Estimated by a model fitted to DFT

Crystal & Symmetry & Case & Theory & Result \\
\hline
bulk 2H-WS2 & - & C on W's site next to interstitial Fe & estimated HSE06 & complex binding energy, C_W(-2) + Fe_i(+1) → C_W–Fe_i(-1) 1.91 eV \\
monoclinic ZrO2 & - & Ba_Zr-Ti_Zr complex & ML-predicted HSE06 & binding energy for E_F pinned at the conduction band's bottom -0.1 eV \\
carbon (C) & Fd-3m & vanadium at a substitutional site next to boron at a substitutional site & surrogate HSE06 & binding energy Eb (positive = bound) for B_{C}^{1-} + vanadium_{C}^{0} → (B_{C}-vanadium_{C})^{1-} -0.41 eV \\
α-quartz SiO2 & - & B at a site normally held by Si with Sc substituting for Si as its nearest neighbour & ML-HSE06 & binding energy, neutral complex from neutral partners 1.49 eV \\
beta-Ga2O3 & C2/m & complex of a single Fe atom replacing Ga and the Fe-on-Ga substitution at nearest-neighbour separation & ML-estimated HSE06 & binding energy (positive if they attract) (Fe_Ga(0) + Fe_Ga(0) → Fe_Ga–Fe_Ga(0)) 0.1 eV \\
β-Si3N4 & - & complex of Ag at a Si site and a Lu_Si substitution & ML-estimated HSE06 & association energy for Ag_Si(-2) + Lu_Si(-1) → Ag_Si–Lu_Si(-3) -0.54 eV \\
rhombohedral LaAlO3 & - & O vacancy and a single Nb atom replacing Al side by side & ML-predicted HSE06 & binding energy with the Fermi level at the valence band's top -0.49 eV \\
zinc-blende GaSb & - & B on Ga's site next to Cl on Sb's site & ML-HSE06 & binding energy evaluated at the valence band's top -0.01 eV \\
HfZrO4 & Pc & C on Zr's site next to La on Zr's site, an ordered alloy & ML-HSE06 & binding energy of the +1 complex 1.14 eV \\
ZrSiO4 & I41/amd & nearest-neighbor pair of a Cu interstitial and a Be_Si substitution & ML-estimated HSE06 & pair binding energy at total charge -3 -0.15 eV \\
cubic CaF2 & - & Ti on Ca's site next to interstitial H & ML-HSE06 & binding energy when E_F lies at the conduction band's bottom 0.11 eV \\
crystalline InGaZnO4, with Ga and Zn ordered in rows & - & Nb on In's site next to P on O's site & ML-HSE06 & energy released by the reaction Nb_In(+2) + P_O(+5) → Nb_In–P_O(+7) -2.06 eV \\